Estimates for ideal, clean interfaces

Compound  Method  Remark  Ideal work of separation (W_sep) [J/m^2]
I4/mcm Fe₂B(101) on top of P3̄m1 ZrSe₂(0001)  ML-predicted r2SCAN+rVV10  this method failed a lab check: work of separation  1
P3̄1c Ti₃O(0001) on top of Pnma CoB(001)  ML-predicted r2SCAN+rVV10  -  6.5